Estimates, from a fitted model

For each compound: ML-estimated Young's modulus [GPa]; ML-estimated bulk modulus [GPa]; ML-estimated Debye characteristic temperature [K]
VSi0.176C0.704: 365, 231, 746
Sn2CS: 64, 49.9, 222
tetragonal SrMo2Ge2 [No. 139]: 139, 91, 306
cubic Nb0.99Hf0.01N [No. 225]: 392, 294, 417
Mn0.85Cr0.15Ge0.6 [P63/mcm]: 169, 99, 403
Zr2OTe: 143, 106, 294
Ti0.85Ga0.15: 136, 109, 409
Mg10.78Ni16Ge2.22: 140, 110, 393
MoC: 546, 351, 756
Nb5TiC6: 501, 292, 812
Mn(SiP)3: 162, 89, 547
Pr2Ti2O7: 218, 169, 500
F: 8.9, 4.01, 157
Nb3.2Co9.8: 265, 217, 457
K2MgH4S2O10: 51, 32.5, 403
ZrHf4ON4: 346, 247, 408
Rh3Si: 255, 251, 368
SrCo3Sn4O12: 212, 186, 514
Ni4Sn4Sb8: 103, 73, 239
Pd0.03Ru0.97: 456, 315, 537
Ti5AlB2: 240, 140, 605
C3Cr0.12Mo1.88Sm2: 187, 152, 383
Sr3Si2Bi6O16: 88, 68, 290
Ti3Nb2C2.6N2F0.4: 414, 271, 731